Calculated results with some random noise added

| formula | space group | case | functional | remark | result |
|---|---|---|---|---|---|
| 4H-SiC | P63mc | S on C's site next to interstitial C | approximate hybrid DFT (HSE06) | S_C–C_i(0) has rearranged away from the named sites | transition level above valence band (+1/0) 0.92 eV |
| monoclinic hafnium oxide | #14 | H–O defect pair (Hᵢ–Oᵢ) | approximate hybrid DFT (HSE06) | - | transition level above valence band (-1/-3) 4.52 eV |
| 2H-MoS2 | P63/mmc | Se on S's site next to a vacancy of Mo | approximate hybrid DFT (HSE06) | - | transition level above valence band (-1/-2) 0.91 eV |
| HfZrO4 | Pc | La on Zr's site next to Si on Hf's site, an ordered alloy | approximate hybrid DFT (HSE06) | the host may rearrange around La_Zr–Si_Hf(+1) | transition level above valence band (+1/0) 0.96 eV |